# Predictions of a model fitted to DFT for materials that may not exist

Compound; Theory; Remark; ΔE_form [eV atom⁻¹]
Co0.68Ti0.16Ta0.09Nb0.07 amorphous alloy; ML-r²SCAN; a learned potential made the glass; -0.03
amorphous Zr56N23Ta10W11; ML-r²SCAN; a learned potential made the glass; -0.60
a-SiH (atomic ratio Si:H = 47:53, mass density 1.827 g cm⁻³); ML-r2SCAN+rVV10; a learned potential made the glass; 0.16
a-In0.5Ta0.36Sn0.14Ox; ML-r2SCAN+rVV10; a learned potential made the glass; -2.33
a-Se0.52Ge0.24Te0.24; ML-r2SCAN+rVV10; a learned potential made the glass; -0.10
a-Se0.49Sb0.42Te0.09; ML-r2SCAN+rVV10; a learned potential made the glass; -0.15
a-In0.49Al0.21Sn0.2Mg0.1Ox; ML-r2SCAN+rVV10; a learned potential made the glass; -2.16
amorphous Si37Zn36Ga27 oxide; ML-r2SCAN+rVV10; a learned potential made the glass; -2.28